crystal; space group; case; theory; remark; result
SrSm2CoO5(011) surface; Immm, #71; from the bulk band edges; ML-DFT-HSE06; 4f levels left out; E_vac − E_VBM 3.59 eV
Ba3HfMg9Si3O20; P-1, #2; Si_i defect; ML-DFT-HSE06; further charges may be stable; (0/1+) donor level above the valence band 4.78 eV
V2W2AlC3; P6_3/mmc, #194; Va_Al^{0} defect, Al-rich limit; ML-DFT-r2SCAN; -; defect formation enthalpy ΔHf 1.53 eV
β-AlIn0.25Ga0.75O3/β-ScIn0.5Ga0.5O3 interface on β-Ga2O3(010); -; -; an ML model of a dielectric-dependent hybrid+SOC; this method failed a lab check; valence band offset ΔEv (positive if lower in the second layer) -0.16 eV
ThCo4Si2C6(10-13) surface; P-3m1, #164; -; ML-DFT-r2SCAN; -; γ_surf 1.54 J/m2
HfNbSi2; Pmc21; -; ML-DFT-r2SCAN; -; resistivity ρ at 300 K 30.5 μΩ cm
AlAs0.1875P0.625Sb0.1875/In0.125Al0.875P0.9375Sb0.0625 on GaSb(001); -; -; ML-HSE06+SOC; this method failed a lab check; valence band offset ΔEv (positive if lower in the second layer) 0.11 eV
Si49O51 glass; -; -; an ML model of a learned potential; -; specific mass 2.72 g cm⁻³
La2Pd3FeZn4; P-4m2, #115; -; ML-DFT-r2SCAN; -; shear elastic modulus 17.8 GPa
GaAl2Sb3; Cc; Mg on Al's site, in the growth that favours it most; ML-r2SCAN+rVV10 with HSE06 band edges; further charges may be stable; E_form (EF at midgap) 0.18 eV
interface between crystalline CuNb and a-HfO2; -; -; ML-DFT-r2SCAN; "a learned potential made the glass; this method failed a lab check"; WF_eff 3.87 eV
RaPd2S4; P2_1/m, #11; carriers: both; ML-HSE06 with spin-orbit coupling where it matters; -; CBM effective mass 0.68 m₀